Calculated results with some random noise added

According to approximate HSE06, the complex formed by Al substituting for Zr and H in an interstitial position (Al(Zr)–Hᵢ) in baddeleyite (zirconia) (remark: the host may rearrange around Al_Zr–H_i(+2); the host may rearrange around Al_Zr(+1)) has a binding energy E_b (Al(Zr) (q = +1) + Hᵢ (q = +1) → (Al(Zr)–Hᵢ) (q = +2), energy released on pairing) of 0.31 eV.
At the approximate HSE06 level, the complex formed by Al substituting for Ga and a Ga monovacancy (Al(Ga)–V(Ga)) in beta-gallium oxide [C2/m] (remark: Al_Ga–v_Ga can rearrange into a lower defect) shows a (0/−1) charge transition level above the VBM of 1.45 eV.
At the approximate r2SCAN level, interstitial Ta (Taᵢ) diffusion in zinc-blende boron arsenide (+1 charge state) shows a barrier to long-range migration in three dimensions of 2.83 eV.
At the approximate HSE06 level, the complex formed by Si substituting for Sb and Zn substituting for Ga (Si(Sb)–Zn(Ga)) in gallium antimonide-I shows a binding energy E_b (Si(Sb) (q = -1) + Zn(Ga) (q = -1) → (Si(Sb)–Zn(Ga)) (q = -2), energy released on pairing) of -0.67 eV.
According to approximate HSE06, the complex formed by Mg substituting for Hf and Ta substituting for Hf (Mg(Hf)–Ta(Hf)) in hafnium oxide [Pca2₁] (remark: some electrons of Mg_Hf–Ta_Hf(-5) may be the host's own; Mg_Hf–Ta_Hf(-5) may not be converged) has a (−2/−5) charge transition level above the VBM of 5.18 eV.
According to approximate HSE06, Ca on Al's site next to interstitial H in wurtzite AlN [P63mc] has a binding energy E_b (neutral pair from neutral constituents, energy released on pairing) of 4.53 eV.
According to approximate HSE06, the complex formed by As substituting for N and Ca substituting for Ga (As(N)–Ca(Ga)) in hexagonal gallium nitride (remark: As_N–Ca_Ga can rearrange into a lower defect) has a (+2/+1) charge transition level above the VBM of 0.16 eV.
At the approximate HSE06 level, the complex formed by C substituting for N and O substituting for N (C(N)–O(N)) in β-silicon nitride shows a binding energy E_b (E_F = E_v + E_g/2, energy released on pairing) of 1.01 eV.
According to approximate HSE06, the complex formed by substitutional B and substitutional Bi (B(Si)–Bi(Si)) in diamond cubic silicon has a binding energy E_b (E_F = E_v + E_g/2, energy released on pairing) of 0.63 eV.
At the approximate HSE06 level, the complex formed by S substituting for C and H in an interstitial position (S(C)–Hᵢ) in 4H-silicon carbide [P6₃mc] (remark: S_C–H_i(+3) is lower with its parts further apart) shows a binding energy E_b (p-type limit, E_F = E_v, energy released on pairing) of -0.54 eV.
According to approximate HSE06, the complex formed by F substituting for O and Sn substituting for In (F(O)–Sn(In)) in c-indium oxide has a binding energy E_b (E_F = E_v + E_g/2, energy released on pairing) of -0.45 eV.
According to approximate HSE06, interstitial Na (Naᵢ) diffusion in zinc-blende ZnSe (+1 charge state) has a barrier to long-range migration in three dimensions of 0.52 eV.
According to approximate HSE06, the complex formed by N substituting for O and N substituting for O (N(O)–N(O)) in tetragonal germanium dioxide (remark: the host may rearrange around N_O–N_O(+4)) has a (+4/+3) charge transition level below the CBM of 3.11 eV.
According to approximate HSE06, the complex formed by Zn substituting for Sn and Zn substituting for Sn (Zn(Sn)–Zn(Sn)) in rutile tin dioxide [P4₂/mnm] has a binding energy E_b (Zn(Sn) (q = -2) + Zn(Sn) (q = -1) → (Zn(Sn)–Zn(Sn)) (q = -3), energy released on pairing) of 0.07 eV.
At the approximate HSE06 level, the complex formed by H in an interstitial position and H in an interstitial position (Hᵢ–Hᵢ) in cubic yttrium oxide shows a (0/−2) charge transition level above the VBM of 4.42 eV.
According to approximate r2SCAN, interstitial B (Bᵢ) diffusion in wurtzite beryllium oxide (+3 charge state) (remark: r2SCAN's barrier changed by +0.32 eV from the smaller supercell to the larger, so it may not be converged in the cell's size) has a barrier to long-range migration in three dimensions of 1.99 eV.
According to approximate r2SCAN, interstitial Pt (Ptᵢ) diffusion in diamond-cubic germanium (neutral) has a barrier to long-range migration in three dimensions of 0.79 eV.
According to approximate HSE06, the complex formed by Na substituting for Zn and Na substituting for Zn (Na(Zn)–Na(Zn)) in wurtzite zinc oxide (remark: a level of Na_Zn may be missing) has a binding energy E_b (Na(Zn) (q = -1) + Na(Zn) (q = -1) → (Na(Zn)–Na(Zn)) (q = -2), energy released on pairing) of -0.66 eV.
According to approximate r2SCAN, interstitial Ta (Taᵢ) diffusion in bulk 2H-tungsten diselenide (neutral, unpaired electrons: 5) (remark: If the spin changes on the way, to 1 unpaired electrons, the barrier in r2SCAN could be as low as 1.43 eV; If the spin changes on the way, to 3 unpaired electrons, the barrier in r2SCAN in the smaller cell could be as low as 1.36 eV) has a barrier to migration along the (0 0 1) plane of 2.13 eV.
At the approximate HSE06 level, the complex formed by Se substituting for As and H in an interstitial position (Se(As)–Hᵢ) in zinc-blende gallium arsenide [F-43m] shows a binding energy E_b (neutral pair from neutral constituents, energy released on pairing) of 1.42 eV.
At the approximate HSE06 level, the complex formed by H in an interstitial position and O in an interstitial position (Hᵢ–Oᵢ) in zinc-blende Si₀.₅Ge₀.₅ (an ordered alloy) shows a binding energy E_b (neutral pair from neutral constituents, energy released on pairing) of 0.6 eV.
According to approximate HSE06, the complex formed by C substituting for S and Ta substituting for Mo (C(S)–Ta(Mo)) in 2H-molybdenum disulfide has a (−1/−2) charge transition level above the VBM of 1.1 eV.
According to approximate HSE06, the complex formed by Ge substituting for Al and Hf substituting for Al (Ge(Al)–Hf(Al)) in corundum (alumina) has a binding energy E_b (E_F = E_v + E_g/2, energy released on pairing) of -0.53 eV.
At the approximate HSE06 level, interstitial C (Cᵢ) diffusion in rock-salt magnesium oxide (+4 charge state) shows a barrier to long-range migration in three dimensions of 2.96 eV.